# Values estimated by a neural network for materials that may not exist

Calculations on HfCoGe (space group F-43m, no. 216) with ML-r2SCAN meta-GGA yield a highest longitudinal phonon frequency at gamma of 263 cm-1.